{"compound": "amorphous Se0.71Ge0.18Sb0.11", "method": "ML-r2SCAN+rVV10", "remark": "a learned potential made the glass", "modulus of elasticity [GPa]": 14.9}
{"compound": "amorphous arsenic-selenium (40 at.% As and 60 at.% Se)", "method": "ML-r2SCAN+rVV10", "remark": "a learned potential made the glass", "modulus of elasticity [GPa]": 14.7}